Surrogate-model predictions

According to ML-estimated r²SCAN+rVV10, the Pd(001)/Ni2Si(210) interface (remark: this method has passed no lab check, and failed one on pairs that react) has a separation work of 4.1 J m⁻².

At the ML-estimated r²SCAN+rVV10 level, cubic Mo3Si(100) on a cubic KCl(100) substrate (remark: this method failed a lab check: work of separation) shows an ideal work of separation (W_sep) of 0.6 J m⁻².